Formula & Space group & Case & Method & Vacuum work function [eV] \\
\hline
ScHf3C3N & I4mm & (103)-oriented surface & ML-r2SCAN & 3.72 \\